Approximate values: calculated results with some random noise added.

In the case of rhombohedral BaTiO3(11-20) covered by cubic GaN(110), the conduction band offset Ec(GaN) − Ec(BaTiO3) from approximate r2SCAN+rVV10 with HSE06 band edges is about 1.45 eV.
With the approximate r2SCAN+rVV10 with HSE06 band edges functional, the conduction band offset Ec(PtS2) − Ec(Li2CeN2) for Li2CeN2(0001) covered by PtS2(0001) works out to -1.94 eV.
The table lists the approximate r2SCAN+rVV10 with HSE06 band edges conduction band offset Ec(La2SiO5) − Ec(Ba2OTe) for P21/c La2SiO5(100) on P4/nmm Ba2OTe(001) as 1.33 eV.
Checked the approximate r2SCAN+rVV10 with HSE06 band edges conduction band offset Ec(Gd3NbO7) − Ec(ZrO2) for Cmcm Gd3NbO7(010) on Pca21 ZrO2(100) (remark: 4f levels left out) and got about 0.5 eV.
For CdTe(111)B covered by Be2C(111), the conduction band offset Ec(Be2C) − Ec(CdTe) at the approximate r2SCAN+rVV10 with HSE06 band edges level of theory is about 1.0 eV.
[approximate r2SCAN+rVV10 with HSE06 band edges] The conduction band offset Ec(SrO) − Ec(Cs2TeBr6) for Cs2TeBr6(100) covered by SrO(100) is 2.9 eV.
Result for Ba2ZnN2(001) covered by Mg2SiO4(101), approximate r2SCAN+rVV10 with HSE06 band edges level, conduction band offset Ec(Mg2SiO4) − Ec(Ba2ZnN2): 1.7 eV.
Result for MgSe(100) covered by CaGe2O5(010), approximate r2SCAN+rVV10 with HSE06 band edges level, conduction band offset Ec(CaGe2O5) − Ec(MgSe): -1.5 eV.
We consider Ba2ZnBi2(010) covered by PbTe(100), for which the approximate r2SCAN+rVV10 with HSE06 band edges conduction band offset Ec(PbTe) − Ec(Ba2ZnBi2) is -0.93 eV.
The approximate r2SCAN+rVV10 with HSE06 band edges number for the conduction band offset Ec(Lu2O3) − Ec(CdS) of cubic CdS(110) covered by Lu2O3(110) is 2.8 eV.
Note that the approximate r2SCAN+rVV10 with HSE06 band edges conduction band offset Ec(InGaN2) − Ec(AlGaN2) for AlGaN2(100) [wurtzite (11-20)] covered by InGaN2(010) [wurtzite (10-10)] is -2.60 eV.
For CaF2(111) covered by Au2O3(100), the conduction band offset Ec(Au2O3) − Ec(CaF2) at the approximate r2SCAN+rVV10 with HSE06 band edges level of theory is about -4.2 eV.
The approximate r2SCAN+rVV10 with HSE06 band edges data give the conduction band offset Ec(GeO2) − Ec(CdTe) for CdTe(110) covered by tetragonal GeO2(100) as -1.3 eV.
When F-43m TiCoSb(110) on I4mm BaSrTi2O6(100) [perovskite (110)] is treated with approximate r2SCAN+rVV10 with HSE06 band edges, the conduction band offset Ec(TiCoSb) − Ec(BaSrTi2O6) is 0.63 eV.
With exchange and correlation described by approximate r2SCAN+rVV10 with HSE06 band edges, the conduction band offset Ec(LiO) − Ec(Ta2O5) for Ta2O5(100) covered by LiO(0001) is about 2.8 eV.
For the conduction band offset Ec(InGaSb2) − Ec(HfS3) of P-4m2 InGaSb2(112) [zincblende (110)] on P21/m HfS3(001), approximate r2SCAN+rVV10 with HSE06 band edges yields about 0.39 eV.
[approximate r2SCAN+rVV10 with HSE06 band edges] The conduction band offset Ec(Si3N4) − Ec(BaAu2P4) for P31c Si3N4(10-10) on Fddd BaAu2P4(001) is about 3.45 eV.
